# Estimates from a network trained on simulations

We ran ML-DFT-r2SCAN on ZrRhNi2 (No. 139) and found that its bulk modulus B is 194 GPa.
When ordered Mg0.5Cd0.5SnSb2 (No. 82) is calculated with ML-r2SCAN+rVV10, the bulk modulus B is 43 GPa.
When Ni(NO3)I (No. 62) is calculated with ML-r2SCAN+rVV10, the bulk modulus B is 26 GPa.
We ran ML-DFT-r2SCAN on Co2WN3 (No. 44) and found that its bulk modulus B is 159 GPa.
We ran ML-DFT-r2SCAN on Ni8As7Pd10 (I4/mmm) and found that its bulk modulus B is 169 GPa.
We ran ML-DFT-r2SCAN on Pd2MnSi (No. 225) and found that its bulk modulus B is 164 GPa.
When Hf2RuGa (No. 123) is calculated with ML-DFT-r2SCAN, the bulk modulus B is 157 GPa.
When Si15H22O3 (No. 1) is calculated with ML-r2SCAN+rVV10, the bulk modulus B is 11 GPa.
We ran ML-DFT-r2SCAN on NaLuZn2F8 (No. 97) and found that its bulk modulus B is 86 GPa.
When Nb6Te3P2O3 (No. 10) is calculated with ML-DFT-r2SCAN, the bulk modulus B is 64 GPa.
We ran ML-DFT-r2SCAN on Y5In3Zr (P63/mcm) and found that its bulk modulus B is 61 GPa.
We ran ML-DFT-r2SCAN on Ca9ScAl2Cu2Pd4 (No. 157) and found that its bulk modulus B is 33 GPa.
When Zr4PdAu (Fdd2) is calculated with ML-DFT-r2SCAN, the bulk modulus B is 124 GPa.
When ScRh5Ga7 (No. 44) is calculated with ML-DFT-r2SCAN, the bulk modulus B is 157 GPa.
We ran ML-DFT-r2SCAN on Fe2Ni3Co3 (No. 47) and found that its bulk modulus B is 208 GPa.
We ran ML-r2SCAN+U on FeNb3(AsO4)6 (R3) and found that its bulk modulus B is 45 GPa.
We ran ML-DFT-r2SCAN on CaAu2Cl8 (No. 97) and found that its bulk modulus B is 18 GPa.
When Y7GaBr12 (No. 148) is calculated with ML-r2SCAN+rVV10, the bulk modulus B is 23 GPa.
We ran ML-DFT-r2SCAN on Hf6PtAs2 (P-62m) and found that its bulk modulus B is 150 GPa.
We ran ML-DFT-r2SCAN on NTi2Ga5 (I4/mmm) and found that its bulk modulus B is 123 GPa.
When neptunium sesquisulfide (Np2S3) (No. 62) is calculated with ML-DFT-r2SCAN, the bulk modulus B is 71 GPa.
We ran ML-DFT-r2SCAN on Sm3ZnGa2Sn3 (No. 15) and found that its bulk modulus B is 69 GPa.
We ran ML-DFT-r2SCAN on La2RuIr3Te4 (P-4m2) and found that its bulk modulus B is 121 GPa.
We ran ML-DFT-r2SCAN on cesium niobate (CsNbO3) (No. 99) and found that its bulk modulus B is 46 GPa.
We ran ML-DFT-r2SCAN on Ca8La4Ga6Ag3Sn3 (No. 166) and found that its bulk modulus B is 47 GPa.
When Ca4Hf4Mg10Ge2Ir (P-6m2) is calculated with ML-DFT-r2SCAN, the bulk modulus B is 51 GPa.
When Ba2Pd3TiGa4 (No. 115) is calculated with ML-DFT-r2SCAN, the bulk modulus B is 68 GPa.
When YZr2NbSnC3 (No. 2) is calculated with ML-DFT-r2SCAN, the bulk modulus B is 151 GPa.
We ran ML-DFT-r2SCAN on Th4MgRu (No. 20) and found that its bulk modulus B is 63 GPa.
When FeRh4As2 (No. 166) is calculated with ML-DFT-r2SCAN, the bulk modulus B is 197 GPa.
We ran ML-r2SCAN+rVV10 on La8AsTe4Sb3 (No. 166) and found that its bulk modulus B is 61 GPa.
When TaVGe2 (No. 58) is calculated with ML-DFT-r2SCAN, the bulk modulus B is 152 GPa.